Q: What does ML-r2SCAN give for Y$_3$Rh$_2$In$_3$Ge in P-62m?
A: The Drude plasma energy ħΩ_p is 3.37 eV.